Estimates from a network trained on simulations for real and hypothetical materials (not calculations).

crystal & functional & equilibrium interfacial distance d$_{0}$ [angstrom] \\
\hline
In(101) on top of GeO$_{2}$(100) (rutile type) & ML-r²SCAN+rVV10 & 2.58 \\